Task: estimate the ML-r2SCAN+rVV10 with HSE06 band edges result for P63/mmc Ru(10-11) on Fm-3m PbF2(111) (remark: this method failed a lab check).
Answer: electron barrier 2.31 eV

Q: What does ML-hybrid DFT (HSE06) give for Cl on O's site in Ca2BiVO6 [Cmc21] (remark: further charges may be stable)?
A: The transition level above valence band (+1/0) is 2.63 eV.

Q: What does ML-r2SCAN+rVV10 give for a strontium molybdate (101)/ferroelectric orthorhombic hafnium oxide (100) stack (remark: this method failed a lab check)?
A: The work of separation is 0.98 J/m².

Q: What does ML-r2SCAN+rVV10 give for gallium telluride monolayer contacted by zirconium carbide (100)?
A: The unrelaxed work of separation is 0.44 J/m².

Task: estimate the ML-HSE06 with spin–orbit coupling result for the aluminum antimonide/In0.0625Al0.9375As0.3125Sb0.6875 interface grown on InAs(001) (remark: this method failed a lab check).
Answer: electron barrier from the first layer into the second -0.13 eV

Task: estimate the ML-r2SCAN+rVV10 result for Li5 Nd3 Te7 [I41/amd].
Answer: bulk modulus 37.7 GPa

Task: estimate the ML-DFT (r2SCAN) result for TaNb9Sn3Se2S [P21/m].
Answer: plasma frequency 2.40 eV

Task: estimate the ML-r2SCAN+rVV10 result for amorphous 68.8PbO-27.4Al2O3-3.8TiO2 (mol%) (remark: a learned potential made the glass).
Answer: formation energy -2.22 eV/atom

Q: What does ML-DFT (r2SCAN) give for neutral V(O) in gadolinium monoxide (GdO) [R-3m] (O-rich)?
A: The formation energy is 6.76 eV.

Task: estimate the ML-rev-vdW-DF2 result for As8 K2 Mg7 Sn2 [P-4m2].
Answer: formation energy -0.53 eV/atom

Task: estimate the ML-r2SCAN with hybrid band edges result for gallium nitride covered by a-B2Sn2O7 (remark: a learned potential made the glass; this method failed a lab check).
Answer: electron barrier 0.20 eV

Q: What does ML-r2SCAN+U give for the (011) surface of TiNi2O5 [Pnma]?
A: The surface energy is 1.05 J/m2.

Task: estimate the ML-r2SCAN+rVV10 result for amorphous Sb21In33Se46 (remark: a learned potential made the glass).
Answer: Young's modulus 32.5 GPa

Task: estimate the ML-DFT (r2SCAN) result for a dilute Ru solute in Sn [Fd-3m].
Answer: heat of solution from its element 2.07 eV

Task: estimate the ML-DFT (r2SCAN) result for the Pd1 Ti1 Zr1(10-11) surface [P-62m].
Answer: surface energy 1.95 J/m2

Task: estimate the ML-r2SCAN with HSE06 band edges result for Tb(Hg) in ordered Mg0.75Hg0.25O [Cmmm] (remark: further charges may be stable; 4f levels left out).
Answer: transition level above valence band (+1/0) 2.11 eV

Q: What does ML-DFT (r2SCAN) give for Ba1 Bi2 La2 O5 Zn4 [Cmc21]?
A: The static dielectric constant is 23.7.

Q: What does ML-r2SCAN+rVV10 give for Br1 Ga2 H3 S4 [P21/c]?
A: The formation energy is -0.58 eV/atom.

Q: What does ML-r2SCAN+rVV10 give for a titanium aluminide (110)/tantalum pentoxide (110) stack (remark: this method failed a lab check)?
A: The work of separation is 1.77 J/m².

Q: What does ML-DFT (r2SCAN) give for the Al4 Cl3 Si2 Th2(151) surface [Cmmm]?
A: The surface energy is 0.54 J/m2.

Task: estimate the ML-r2SCAN+U+rVV10 result for Cr1 O14 P4 V1 [P1].
Answer: hole mass 7.4 m_e

Q: What does ML-r2SCAN, quasi-harmonic to first order give for Fe1 Ga1 Ge1 [P3m1]?
A: The mean linear thermal expansion at 300 K by r2SCAN is 16.9 10⁻⁶/K.

Task: estimate the ML-hybrid DFT (HSE06) result for Ga2 S5 Sr1 Zn1 [Pna21].
Answer: estimated band gap 3.58 eV

Q: What does ML-DFT (r2SCAN) give for amorphous Ca41La35Li24 (remark: a learned potential made the glass)?
A: The formation energy is 0.04 eV/atom.